Estimates, from a fitted model

For each compound: ML-estimated thermal conductivity [W/(m K)]; ML-estimated volume per atom [Å^3]; ML-estimated modulus of compression [GPa]
NbCu3Se0.53S3.47, 2.83 20.4 44.8
KGd(TeO4)2, 2.78 14.45 76
Mg3CoGe2, 18.1 17.54 75
BaOs1.95Mo0.05As2, 8.8 21.2 85
CoNiTe [F-43m], 12.1 16.20 76
PrSc0.95Bi0.99Sb0.01 [I4/mmm], 3.92 28.2 61
Tb3NbS7, 0.86 20.7 76
Ba9CaMnB6O21, 1.79 14.91 74
FeAg2SiS4, 0.78 20.5 65
Hf3In4Pt3, 9.2 19.52 150
Tb2NiP2Pb4O13, 1.20 14.16 86
Ba4Ti3S10, 0.423 24.1 59
LaO2, 6.0 14.99 146
MnSi3Se6 [P6_322], 2.78 23.6 36.6
Dy6ScBi2 [P-62m], 1.60 28.9 54
Ta2Se3Ge, 5.1 19.89 96
Sb4Pd3F3, 16.5 18.45 84
Na3AlPd3, 63 19.69 54
LiAl0.66Zn0.34, 48.9 15.84 45.8
Rb2TlLaF6 [Fm-3m], 0.81 22.1 29.0
Zn7Cr4Bi4O25, 1.62 13.84 61
InP0.2Sb0.8, 4.20 32.2 52
ordered BaMg0.5Hg0.5O2, 1.34 17.52 82
LiYCl4 [I4_1/a], 1.59 23.1 35.3